Surrogate-model predictions

We ran ML-estimated HSE06 on the Cd-on-Ga substitution and one Y atom in place of a host Ga atom side by side in hexagonal GaN (remark: shallow levels aren't counted) and found that its transition level above valence band (0/-1) is 0.5 eV.